Predictions of a model fitted to DFT

formula; space group; functional; formation energy [eV per atom]
monoclinic Cd₂Ta₂O₇; C2/m; ML-r2SCANh; -2.46
Rb2LaNpZn2S6; Cmcm; ML-r2SCAN+rVV10; -1.69
Hf15WC16; Im-3m; ML-r²SCAN; -1.02
Hf4Pd4Al2SbAs; Pm; ML-r²SCAN; -0.78
triclinic SrBiCoO₄; P-1; ML-r2SCAN+U; -1.82
RbOH·4H2O; P21/c; ML-r2SCAN+rVV10; -1.18
tetragonal Fe₃Gd₁₂Al; P4/mmm; ML-r²SCAN; 0.03
tetragonal Sr₈Sc; I4/mmm; ML-r²SCAN; 0.10